Estimated by a model fitted to DFT

diamond-cubic Ge in Fd-3m, Ni in an interstitial position paired with a S substitutional (Niᵢ–S_Ge) | surrogate HSE (remark: shallow levels aren't counted) | (0/+1) level relative to the valence band maximum 0.25 eV
o-HfO₂ in Pca2₁, Na in an interstitial position paired with a Mg substitutional on Hf (Naᵢ–Mg_Hf) | estimated HSE (remark: shallow levels aren't counted) | (+1/+2) level relative to the valence band maximum 0.52 eV
theta-Al₂O₃ in C2/m, F in an interstitial position paired with a Sr substitutional on Al (Fᵢ–Sr_Al) | ML-HSE (remark: shallow levels aren't counted) | (+1/+2) level relative to the valence band maximum 0.14 eV
rutile SnO₂, Si substitutional on Sn paired with a C substitutional on Sn (SiSn–CSn) | estimated HSE (remark: shallow levels aren't counted) | (0/+1) level relative to the valence band maximum 0.97 eV
diamond cubic Si in Fd-3m, vanadium (V, which isn't a vacancy) on Si's site next to interstitial Co | ML-predicted HSE (remark: shallow levels aren't counted) | (0/+1) level relative to the valence band maximum 0.49 eV
monoclinic ZrO₂ in P2₁/c, Cu in an interstitial position paired with a C substitutional on O (Cuᵢ–C_O) | estimated HSE (remark: shallow levels aren't counted) | (-3/-1) level relative to the valence band maximum 5.14 eV
bixbyite In2O3 in Ia-3, Mo on In's site next to interstitial Mn | estimated HSE (remark: shallow levels aren't counted) | (+1/+2) level relative to the valence band maximum 2.24 eV
4H-SiC in P63mc, Al on C's site next to Li on C's site | ML-predicted HSE (remark: shallow levels aren't counted) | (+1/+2) level relative to the valence band maximum 0.77 eV